Surrogate-model predictions

At the ML-predicted hybrid DFT (HSE06) level, interstitial Mn next to interstitial vanadium (V, which isn't a vacancy) in diamond cubic Si (Fd-3m) (remark: shallow levels aren't counted) shows a (+/0) thermodynamic transition level above the valence band edge of 0.79 eV.

At the ML-estimated HSE06 level, Ti at a site normally held by Si with interstitial Cr as its nearest neighbour in 4H-SiC shows a reaction energy gain for Ti_Si(0) + Cr_i(+1) → Ti_Si–Cr_i(+1) of 0.71 eV.

According to ML-estimated HSE06, the Ca_Be-Re_Be pair in wurtzite BeO (remark: shallow levels aren't counted) has a transition level above valence band (0/-1) of 7.2 eV.

According to estimated HSE06, a Ga_i interstitial beside interstitial C in wurtzite GaN has a binding energy (positive if they attract) (C_i(0) + Ga_i(+1) → C_i–Ga_i(+1)) of 2.34 eV.

At the ML-predicted HSE06 level, one K atom in an interstitial position immediately neighbouring one In atom in place of a host Hf atom in monoclinic HfO2 (P21/c) shows a binding energy (positive if they attract) (In_Hf(-1) + K_i(+1) → In_Hf–K_i(0)) of 0.54 eV.

At the estimated HSE06 level, substitutional As on the O site as a nearest neighbour of the Te_O substitutional defect in crystalline InGaZnO4, with Ga and Zn ordered in rows shows an energy gain upon As_O(0) + Te_O(0) → As_O–Te_O(0) of 0.57 eV.

At the ML-estimated HSE06 level, zinc at a silicon site beside substitutional aluminum on the silicon sublattice in α-quartz SiO2 shows a neutral binding energy of 1.19 eV.

According to ML-HSE06, Be(i) carrying total charge 0 in BAs (zinc-blende) has an energy barrier for diffusion (excluding formation) of 1.08 eV.

According to ML-estimated r2SCAN, mobile interstitial Ga [+3] in bixbyite In2O3 has a diffusion barrier of 1.01 eV.

At the ML-estimated HSE06 level, a missing O atom paired with an extra, interstitial K atom in monoclinic ZrO2 (P21/c) shows a charge-conserving binding energy for v_O(-1) + K_i(+1) → v_O–K_i(0) of 0.95 eV.

According to ML-HSE06, an interstitial H atom paired with Hf on the Ga sublattice at nearest-neighbour distance in zinc-blende GaAs has a pair binding energy for a Fermi level at the conduction band's bottom of 0.86 eV.

At the ML-estimated HSE06 level, Zn on Al's site next to interstitial N in wurtzite AlN shows a pair binding energy (Zn_Al(-1) + N_i(-1) → Zn_Al–N_i(-2)) of -0.47 eV.

At the ML-predicted HSE06 level, Sb on the Ge sublattice next to Li substituting for Ge in rutile GeO2 (P42/mnm) shows a binding energy at E_F = mid-gap of 1.35 eV.

According to ML-estimated HSE06, Ge on Al's site next to interstitial Cu in α-Al2O3 has a binding energy (positive if they attract) (Ge_Al(+1) + Cu_i(+3) → Ge_Al–Cu_i(+4)) of -1.41 eV.

According to ML-HSE06, Co at an interstitial site and a single B atom replacing Ge side by side in SiGe, ordered as zinc blende (the real alloy is random) has a binding energy, neutral complex from neutral partners of 1.51 eV.

At the ML-HSE06 level, W atom at an interstitial site, q = +1 in Sc2O3 (Ia-3) (bixbyite) shows a kinetic barrier to long-range diffusion of 2.26 eV.

At the ML-estimated r2SCAN level, Sn migration by the interstitial mechanism in GaP (F-43m) (zinc-blende, charge +2) shows a migration barrier of 1.48 eV.

According to ML-HSE06, a nearest-neighbor pair of a S atom occupying a C site and Li substituting for C in diamond has a charge-conserving binding energy for Li_C(-1) + S_C(+1) → Li_C–S_C(0) of 5.61 eV.

At the ML-HSE06 level, Si occupying one N site directly beside the Te-on-N substitution in β-Si3N4 (P63/m) (remark: shallow levels aren't counted) shows a thermodynamic 0/-2 level above the valence band of 4.95 eV.

According to ML-predicted HSE06, Y substituting for Zr and a single Na atom replacing Hf on neighbouring sites in HfZrO4 (Pc) (an ordered alloy) (remark: shallow levels aren't counted) has a thermodynamic charge transition level (0/-1) from the valence band of 1.06 eV.

At the estimated HSE06 level, the nearest-neighbour configuration of Sr occupying one Ga site and an interstitial Cu atom in β-Ga2O3 shows a binding energy (positive if they attract) (Sr_Ga(-1) + Cu_i(+1) → Sr_Ga–Cu_i(0)) of 0.64 eV.

At the ML-HSE06 level, vacancy-assisted F on Te sites (with V_Te) in charge state +3 in zinc-blende CdTe shows a migration barrier of 1.15 eV.

At the ML-estimated HSE06 level, the first-neighbour pair formed by a single Sc atom replacing Al and the Ca-on-Al substitution in rhombohedral LaAlO3 shows a binding energy for Ca_Al(+1) + Sc_Al(0) → Ca_Al–Sc_Al(+1) of 0.12 eV.

According to ML-HSE06, a F atom occupying a S site paired with Sn on the Mo site in bulk 2H-MoS2 has a stabilization energy of the pair in F_S(0) + Sn_Mo(-2) → F_S–Sn_Mo(-2) of 0.75 eV.

At the ML-predicted HSE06 level, a complex of S substituting for O and interstitial Cu in hexagonal La2O3 (remark: shallow levels aren't counted) shows a location of ε(+8/+7) above the valence band edge of 0.63 eV.

According to estimated HSE06, the 1NN complex of one Na atom in an interstitial position with the B_Si substitutional defect in orthorhombic Si2N2O (remark: shallow levels aren't counted) has a transition level above valence band (+1/0) of 0.48 eV.

At the ML-predicted HSE06 level, the Y_W-Be_i complex in 2H-WS2 (P63/mmc) shows a binding energy of the 0 complex of 2.24 eV.

According to ML-estimated HSE06, the Sc_Zn-V_O pair in wurtzite ZnO (P63mc) (remark: shallow levels aren't counted) has a (+3/+1) level measured from the valence band maximum of 1.19 eV.